Surrogate-model predictions

We ran surrogate HSE06 on a C_i interstitial paired with a Ni_i interstitial in monoclinic HfO2 and found that its complex binding energy for total charge -2 is 1.16 eV.